Estimates, from a fitted model

For each compound: ML-estimated band gap E_g [electron volts]; ML-estimated bulk modulus [GPa]; ML-estimated Vickers hardness [GPa]; ML-estimated highest zone-centre phonon frequency [THz]
EuAgS2: 1.67 64 1.65 7.7
Si0.77Ge0.23 [Fd-3m]: 1.02 91 9.6 15
RbBiMgTe3: 0.76 20.4 1.02 6.6
ErH3: 2.55 90 6.9 46
CsNa2S4V: 2.14 20.3 1.29 15
Ta2Ag4S11: 2.01 24.3 1.71 14
Na2Ge2Cd3S8: 2.87 32.7 2.03 12
Mg0.03Mn0.97S2: 1.98 64 4.87 14
Ce0.86Y0.14O1.8: 3.24 188 8.8 16
CsPbBr1.1Cl1.9: 2.71 18.4 0.449 4.7
Hf0.9Ti0.1ZrO4 [P21/c]: 4.42 174 10.1 24
Sr3MgO4: 5.39 102 6.1 13
ScCu(PSe3)2: 1.52 32.9 2.00 15
Cs2LuInTe4: 1.89 15.3 1.17 5.6
TlP3ZnS6: 2.42 20.7 1.29 16
Ba9Hf3Ge2Se19: 1.69 39.3 2.66 8.4
Zn0.85S0.77Ga0.15Sb0.23: 1.62 67 3.15 11
SiIn6Te10: 1.02 26.6 1.78 11
Se0.95S0.05: 1.91 14.7 0.57 10
Zn0.6Mn0.4GeN2: 2.70 172 11.7 24
Ca2V2(TeO5)3: 2.68 72 4.98 27
Na8HfO6: 4.24 62 2.65 16
CsLaV2B6O16: 3.05 49.5 6.9 45
Al2SnTe3: 1.27 27.2 1.42 9.9
In0.09Sb1.91Te2.73O0.27: 0.43 36.6 0.69 7.3
NiAg2SnSe4 [I-4]: 0.83 45.5 1.47 7.3
Be6P7: 1.38 98 9.2 19
La3LuS6: 2.11 76 3.06 9.8
Mn3SbO4: 2.45 99 5.4 17
MgB2H6Se0.02O6.98: 6.41 44.4 2.12 120
Si0.9Mn2S4Ge0.1: 2.85 59 2.96 16
CsRb0.14W1.86O6: 3.36 74 4.96 30